Surrogate-model predictions

According to ML-predicted r²SCAN+rVV10, the Hf(0001)/SrMg2As2(0001) interface (remark: this method failed a lab check: work of separation) has a work of interfacial separation of 1.5 J m⁻².

According to ML-predicted r²SCAN+rVV10, NiAl(110) on LaGaO3(010) (orthorhombic perovskite structure) (remark: this method failed a lab check: a work of adhesion's change between two substrates) has a work of separation (WoS) of 2 J m⁻².

At the ML-predicted r²SCAN+rVV10 level, the PtCoO2(0001)/ThN(100) interface shows a work of interfacial separation of 5.2 J m⁻².

At the ML-predicted r²SCAN+rVV10 level, the NbSb2(001)/MnBi(10-10) interface shows a work of interfacial separation of 1.6 J m⁻².

At the ML-predicted r²SCAN+rVV10 level, the Hf2Ge(112)/rhombohedral LaAlO3(0001) interface (remark: this method failed a lab check: work of separation) shows a work of interfacial separation of 2.3 J m⁻².

At the ML-predicted r²SCAN+rVV10 level, the CoSi(100)/LiO(10-12) interface (remark: this method failed a lab check: work of separation) shows a work of interfacial separation of 3.2 J m⁻².

At the ML-predicted r²SCAN+rVV10 level, the NbIr(100)/InP(110) interface (remark: this method failed a lab check: work of separation) shows a work of interfacial separation of 3.1 J m⁻².

At the ML-predicted r²SCAN+rVV10 level, the Ta2N(10-10)/Mn2Au(110) interface shows a work of interfacial separation of 3.1 J m⁻².

At the ML-predicted r²SCAN+rVV10 level, P21/c Pd7Se2(001) on P63mc InN(10-10) (remark: this method failed a lab check: work of separation) shows a work of interfacial separation of 2 J m⁻².

At the ML-predicted r²SCAN+rVV10 level, Im-3m Mo(110) on I4/mcm CsN3(110) (remark: this method failed a lab check: work of separation) shows a work of interfacial separation of 0.2 J m⁻².

According to ML-predicted r²SCAN+rVV10, the Ti5Al2C3(0001)/Zr2Ni(101) interface has a work of interfacial separation of 3.6 J m⁻².

According to ML-predicted r²SCAN+rVV10, the cubic NbN(100)/ZnSnP2(100) interface (remark: this method failed a lab check: work of separation) has a work of interfacial separation of 1 J m⁻².

At the ML-predicted r²SCAN+rVV10 level, a Ti(0001) coating on Pt-terminated PtCoO2(0001) (delafossite type) (remark: this method has passed no lab check, and failed one on pairs that react) shows a work of separation (WoS) of 7.9 J m⁻².

According to ML-predicted r²SCAN+rVV10, the Ru2Si(100)/Ti5Al2C3(0001) interface has a work of interfacial separation of 5.1 J m⁻².

At the ML-predicted r²SCAN+rVV10 level, the NbIr3(110)/SrTiO3(110) interface (remark: this method failed a lab check: work of separation) shows a work of interfacial separation of 2.4 J m⁻².

At the ML-predicted r²SCAN+rVV10 level, the Cu3TaSe4(100)/NaYS2(10-14) interface shows a work of interfacial separation of 0.9 J m⁻².

According to ML-predicted r²SCAN+rVV10, P4/mmm TaRu(101) on I-4 Ni3P(110) has a work of interfacial separation of 3.9 J m⁻².

According to ML-predicted r²SCAN+rVV10, the Mg(0001)/Ba3As2O8(0001) interface (remark: this method failed a lab check: work of separation) has a work of interfacial separation of 0.3 J m⁻².

At the ML-predicted r²SCAN+rVV10 level, the PrB6(111)/ScAl3(111) interface shows a work of interfacial separation of 2.9 J m⁻².

At the ML-predicted r²SCAN+rVV10 level, the Fe(100)/Zr3O(10-11) interface shows a work of interfacial separation of 3.8 J m⁻².

According to ML-predicted r²SCAN+rVV10, Fm-3m NiSi2(111) on Fm-3m NaF(100) (remark: this method failed a lab check: work of separation) has a work of interfacial separation of 0.4 J m⁻².

According to ML-predicted r²SCAN+rVV10, the MnPt(110)/NbSe3(10-1) interface has a work of interfacial separation of 1.3 J m⁻².

At the ML-predicted r²SCAN+rVV10 level, a Sr(111) coating on BaF2(111) (fluorite type) (remark: this method failed a lab check: a work of adhesion's change between two substrates) shows a work of separation (WoS) of 0.5 J m⁻².

At the ML-predicted r²SCAN+rVV10 level, an Ir(111) coating on TaN(11−20) (ε-TaN structure) (remark: this method has passed no lab check, and failed one on pairs that react) shows a work of separation (WoS) of 2.5 J m⁻².

At the ML-predicted r²SCAN+rVV10 level, a V(110) coating on NiSi2(111) (fluorite type) (remark: this method has passed no lab check, and failed one on pairs that react) shows a work of separation (WoS) of 4 J m⁻².

At the ML-predicted r²SCAN+rVV10 level, the Mo2B(211)/TbZn(100) interface shows a work of interfacial separation of 3.6 J m⁻².

According to ML-predicted r²SCAN+rVV10, P63/mmc WB2(0001) on Cmcm ScGe2(010) has a work of interfacial separation of 4.7 J m⁻².

According to ML-predicted r²SCAN+rVV10, the TaN(11-20) [P-6m2]/Ba2OTe(001) interface (remark: this method failed a lab check: work of separation) has a work of interfacial separation of 1.5 J m⁻².

According to ML-predicted r²SCAN+rVV10, the Zn(0001)/DyH2(110) interface has a work of interfacial separation of 1.4 J m⁻².

At the ML-predicted r²SCAN+rVV10 level, the Mo(100)/K3Bi(0001) interface (remark: this method failed a lab check: work of separation) shows a work of interfacial separation of 0.8 J m⁻².

At the ML-predicted r²SCAN+rVV10 level, the K(100)/TaAs(103) interface shows a work of interfacial separation of 1 J m⁻².

According to ML-predicted r²SCAN+rVV10, Fm-3m Ac(100) on Fm-3m CaF2(110) (remark: this method failed a lab check: work of separation) has a work of interfacial separation of 0.7 J m⁻².